Estimates for ideal, clean interfaces

We ran surrogate r2SCAN+rVV10 on bcc Cr(110)/orthorhombic Sr₂PdO₃(001) (remark: this method failed a lab check: work of separation) and found that its work of separation W_sep is 1.87 J/m².